At the ML-r²SCAN+rVV10 level, Sr and Te on each other's sites in SrTe in Pnma (charge: 0) shows an energy to exchange two nearby atoms of 8.76 eV.

At the ML-r²SCAN level, a-SiO₂/a-HfO₂ (oxide layer: 75% Sn + 25% Ga) (remark: a learned potential made the glass; this method failed a lab check; the HfO2 is largely crystalline) shows a threshold shift of 0.019 V.

At the ML-r²SCAN+U level, CoSe₂MoO₆ in C2/c shows a hole mass of 7.2 m_e.

At the ML-r²SCAN level, Rh₂Mg₄Ca in P4₂/mnm shows a formation energy of -0.35 eV/atom.

At the ML-DD-RSH-CAM level, a C vacancy (V_C) in C₃₀H₂₄N₄O₂ in P1 (remark: further charges may be stable) shows a transition level above valence band (0/-1) of 4.10 eV.

At the ML-r²SCAN level, non-crystalline HfBOx (Hf:B = 77:23) (remark: a learned potential made the glass) shows a static dielectric constant of 15.7.

At the ML-r²SCAN+rVV10 level, Sc₂SiSe₅ in Imm2 shows a predicted band gap of 0.94 eV.

At the ML-r²SCAN+rVV10 level, non-crystalline Si₀.₅₇P₀.₂₈Zr₀.₁₅Ox (remark: a learned potential made the glass) shows a formation energy of -2.87 eV/atom.

At the ML-r²SCAN level, ZnRuSr₂N (111) in P4/mmm shows a surface energy of 0.86 J/m2.

At the ML model of a dielectric-dependent hybrid+SOC level, the β-Ga₀.₇₅Al₁.₂₅O₃/β-Al₀.₇₅In₀.₅Ga₀.₇₅O₃ heterojunction on a (010) β-Al₁.₅Ga₀.₅O₃ substrate (remark: this method failed a lab check) shows a hole barrier from the first layer into the second of -0.22 eV.

According to ML-r²SCAN, Nb₃C₂ in R-3m has a phonon-limited resistivity at 300 K of 17.8 μΩ cm.

According to ML-r²SCAN, IrGd₂LiO₆ in P2₁/c has a plasma frequency of 0.62 eV.

According to an ML model of a dielectric-dependent hybrid+SOC, the K₀.₅Ag₀.₅Ta₀.₇₅Nb₀.₂₅O₃/LaScO₃ heterojunction on a (001) BaSnO₃ substrate (remark: this method failed a lab check) has an electron barrier from the first layer into the second of 2.58 eV.

At the ML-r²SCAN level, Mn7GaN2 in P23 shows a formation energy of -0.34 eV/atom.

At the ML model of the study of adsorption in HSE06+D4 (starting from r²SCAN's structures) level, the (112) surface of CsZn4SbTe3O16 in P-1 shows an adsorption energy of Cl by HSE06+D4 of 0.08 eV.

At the ML-r²SCAN with hybrid band edges level, the Si₃Ge–Al₀.₉Mg₀.₁O₁.₄₅ interface (remark: a learned potential made the glass; this method failed a lab check) shows an electron barrier of 1.87 eV.

According to ML-r²SCAN, GaRhTh in P-62m has a phonon-limited resistivity at 300 K of 48 μΩ cm.

At the ML-r²SCAN+rVV10 level, amorphous Si81La19 oxynitride with 48% N (remark: a learned potential made the glass) shows a density of 3.64 g/cm³.

According to ML-r²SCAN, non-crystalline Si₀.₅₅Sr₀.₂₈Al₀.₁₇Ox (remark: a learned potential made the glass) has a formation energy of -3.11 eV/atom.

According to ML-r²SCAN with HSE06's shift, non-crystalline Si-La-Al-O-N (cation ratio Si:La:Al = 41:34:25, N/(N+O) = 0.28) (remark: a learned potential made the glass; this method failed a lab check) has a predicted Tauc gap of 4.58 eV.

According to ML-r²SCAN, IrNi₃Ac₄ (110) in Pmm2 has a work function of 2.58 eV.

According to ML-r²SCAN with HSE06 band edges, a Li-on-Be substitution (Li_Be) in Be₇CdSe₈ in F-43m (remark: further charges may be stable) has a transition level above valence band (0/-1) of 0.27 eV.

At the ML-r²SCAN level, ordered Na₀.₅Li₀.₅MoPO₆ in P2₁2₁2₁ shows a mean electron effective mass of 9.3 m_e.

At the ML-HSE06 level, a Br-on-O substitution (Br_O) in ordered Sn₀.₅Ge₀.₅O₂ in I4₁md (remark: further charges may be stable) shows a transition level above valence band (+1/0) of 3.06 eV.